Estimated by a model fitted to DFT

With estimated r²SCAN+rVV10, we obtain for P-3m1 Ti2O(10-10) on I4/mcm CsN3(112) (remark: this method failed a lab check: work of separation) a work of interfacial separation of 1.5 J/m². With estimated r²SCAN+rVV10, we obtain for the monoclinic lanthanum tantalate (100)/tetragonal strontium orthotitanate (001) interface a work of interfacial separation of 1.4 J/m². With estimated r²SCAN+rVV10, we obtain for Fm-3m BaO(100) on P4/nmm LaCuOS(102) a work of interfacial separation of 1 J/m². With estimated r²SCAN+rVV10, we obtain for P63/mmc Na3Sb(10-10) on P42/mnm TiO2(101) a work of interfacial separation of 0.8 J/m². With estimated r²SCAN+rVV10, we obtain for the cubic lanthanum(111)/monoclinic niobium diarsenide (001) interface a work of interfacial separation of 3.8 J/m². Calculations on the hexagonal Pm(0001)/face-centered cubic gold(100) interface with estimated r²SCAN+rVV10 yield a work of interfacial separation of 3.3 J/m². Calculations on Fm-3m Ir(100) on R-3m NaYS2(10-14) with estimated r²SCAN+rVV10 (remark: this method failed a lab check: work of separation) yield a work of interfacial separation of 1.7 J/m². Calculations on Fm-3m ScS(100) on R-3c PrAlO3(11-20) with estimated r²SCAN+rVV10 (remark: this method failed a lab check: work of separation) yield a work of interfacial separation of 1.1 J/m². Calculations on I41/amd Sn(101) on Immm V3B4(001) with estimated r²SCAN+rVV10 yield a work of interfacial separation of 3.2 J/m². Calculations on the cubic V$_{3}$Sb(100)/tetragonal actinium oxychloride (001) interface with estimated r²SCAN+rVV10 (remark: this method failed a lab check: work of separation) yield a work of interfacial separation of 0.5 J/m². Calculations on the tetragonal CuAu(101)/hexagonal cadmium(0001) interface with estimated r²SCAN+rVV10 yield a work of interfacial separation of 1.8 J/m². With estimated r²SCAN+rVV10, we obtain for Zr-ended zirconium tin carbide (0001) covered by iron(110) (remark: this method has passed no lab check, and failed one on pairs that react) a work of separation (WoS) of 4.4 J/m². With estimated r²SCAN+rVV10, we obtain for I4/mmm WSi2(110) on P6/mmm HfB2(10-11) a work of interfacial separation of 3.9 J/m². With estimated r²SCAN+rVV10, we obtain for P-3m1 Ag2F(10-10) on Fm-3m KCl(100) (remark: this method failed a lab check: work of separation) a work of interfacial separation of 0.5 J/m². With estimated r²SCAN+rVV10, we obtain for the tetragonal hafnium dihydride (101)/hexagonal zinc oxide (10$\bar{1}$0) interface (remark: this method failed a lab check: work of separation) a work of interfacial separation of 2.1 J/m². Calculations on the NaCl-type PaAs(100)/hexagonal hafnium(10$\bar{1}$1) interface with estimated r²SCAN+rVV10 yield a work of interfacial separation of 2.7 J/m².